GdZr3Tl6Cd2Sn4 (P1) by ML-r²SCAN => estimated band gap 0.00 eV
hexagonal NbN (10-10)/cuprite Cu2O (111) interface by ML-r²SCAN+rVV10 with HSE06 band edges (remark: this method failed a lab check) => electron barrier 1.12 eV
KTa0.25Nb0.75O3/K0.5Na0.5NbO3 on LaScO3(001) by an ML model of a dielectric-dependent hybrid+SOC (remark: this method failed a lab check) => electron barrier from the first layer into the second -0.03 eV
Ca2YMg9 (R-3m) by ML-r²SCAN => estimated band gap 0.00 eV
a-Si0.57Zr0.43ON0.67 by an ML model of a learned potential => density 3.95 g/cm³
film of tetragonal InGaAs2 (112) [zincblende (110)] on tetragonal LaOF (100), fit 2 by ML-r²SCAN+rVV10 with HSE06 band edges => valence offset (film less substrate) 3.28 eV
(NH4)2S2O8 (P21/c) by ML-r²SCAN+rVV10 => electron effective mass 1.28 m_e
Mg3Ag3Zn2 (Immm) by ML-r²SCAN => shear modulus 28.4 GPa
Ni4Pd13Sn3 (Imma) by ML-r²SCAN => formation energy -0.23 eV/atom
Mg2CdS3 (Fdd2), (100) slab by ML-r²SCAN => surface energy 0.58 J/m2
Cu2ZnLuTe4 (I-4) by ML-r²SCAN => formation energy -0.54 eV/atom
monolayer ZrS3 on Cu(110) by ML-r²SCAN+rVV10 => unrelaxed work of separation 1.98 J/m²